# Neural-network predictions for materials that may not exist

niobium carbide (100)/monolayer platinum ditelluride contact by ML-r2SCAN+rVV10 with HSE06 band edges (remark: this method failed a lab check) → Φ_Bn 0.50 eV
BaTa4Ge2PtO17 [Cmcm] by ML-r2SCANh → optical permittivity ε_opt 4.48
BaSr7Sn8Sb7AsPt16 [R3m] by ML-r²SCAN → G 28.2 GPa
Fe16Zr6Si7 [Fm-3m, No. 225] by ML-r²SCAN → G 83 GPa
a-SiCN:H (7 at.% Si, 57 at.% C, 10 at.% N and 26 at.% H, 2.723 g/cm3) by ML-r2SCAN+rVV10 (remark: a learned potential made the glass) → modulus of elasticity in tension 346 GPa
amorphous gallium-silicon-arsenic-tellurium-selenium (16 at.% Ga, 6 at.% Si, 26 at.% As, 43 at.% Te and 9 at.% Se) by ML-r2SCAN+D3 (remark: a learned potential made the glass) → energy of formation per atom -0.09 eV/atom
zirconium silicon telluride/monolayer WSi2N4 contact by ML-r2SCAN+rVV10 with HSE06 band edges (remark: this method failed a lab check) → Φ_Bn 1.90 eV
gallium nitride (10-10) contacted by tungsten mononitride by ML-r2SCAN with HSE06 band edges (remark: this method failed a lab check) → Φ_Bn 0.70 eV
titanium dioxide (110) (brookite type)–ruthenium(0001) interface by ML-r2SCAN+rVV10 with HSE06 band edges → Φ_Bn 0.54 eV
vanadium(110)/monolayer zirconium disulfide contact by ML-r2SCAN+rVV10 → unrelaxed W_sep 3.41 J/m2
AgGa4Mg7Ba4 [P1, No. 1] by ML-r²SCAN → ρ(300 K) 91 μΩ cm
La2NiGe2 [P63cm] by ML-r²SCAN (remark: without LO-TO splitting) → highest-frequency Γ mode without LO–TO splitting 212 cm-1
Rh3Ni6In15Al5TiLa18 [P-6m2, No. 187] by ML-r²SCAN → ρ(300 K) 166 μΩ cm
La2PbS4 [I-42d, No. 122] by ML-HSEsol → heat of formation -1.93 eV/atom
SiGe (87.5% Ge)–In0.75Al0.25As0.5625P0.4375 heterointerface, strained to AlP0.6875Sb0.3125 (001) by ML-HSE06+SOC (remark: this method failed a lab check) → CBO (In0.75Al0.25As0.5625P0.4375 − Si0.125Ge0.875) -0.03 eV
graphite/monolayer titanium trisulfide contact by ML-r2SCAN+rVV10 → unrelaxed W_sep 0.33 J/m2
MoSc2 [P4/nmm, No. 129] by ML-r²SCAN → predicted E_g 0.00 eV
InGaP (37.5% In)–ZnMgSe (87.5% Zn) heterointerface, strained to GaAs (001) by ML-HSE06+SOC (remark: this method failed a lab check) → CBO (Zn0.875Mg0.125Se − In0.375Ga0.625P) -0.08 eV
lanthanum metal (La) [P63/mmc, No. 194], dilute Rh impurity by ML-r²SCAN → enthalpy of dissolution of the solute from its elemental form -0.70 eV
amorphous germanium-silicon-selenium (15 at.% Ge, 13 at.% Si and 72 at.% Se) by ML-r²SCAN (remark: a learned potential made the glass) → total dielectric constant (electronic + ionic) 6.78
gallium arsenide (110) contacted by ErAu by ML-r²SCAN → areal energy density of the interface -0.25 J/m2
Sn8Ag14Zn7Se9S21 [P21, No. 4] by ML-r²SCAN → G 16.4 GPa
Co7MnAs3Br3O15 [P21/m, No. 11] by ML-r2SCAN+U and HSE06 → static dielectric constant κ 8.6
C16H12Cl2CoN8 [P-1, No. 2] by ML-r2SCAN+rVV10 and HSE06 → static dielectric constant κ 3.89